Estimates, from a fitted model

ML-estimated band gap energy [eV]:
Ga0.35In1.65Se3 1.95
Zn0.98Mn0.02Ga2Se4 (I-42m) 2.35
Y1.84La0.16O3 5.75
BiI0.7Br0.3 0.16
MnEu2I2O2 2.31
LiAl0.35In0.65Te2 2.01
GaNaS2 3.55
ordered Ag2Te0.5S2.5 1.29
AlSiTe0.96Se0.04 1.68
LiSbPbS2.3Se0.7 1.28
MnZnGe2O4 2.51
Ga2.99Al0.01SbP2 1.66
Lu2Cs2BaSe11 1.76
Zn0.01Ga0.99P0.98Se0.02 2.26
Ba0.06Cd0.94Te 1.58
NaCd0.61Sn1.39O4 3.34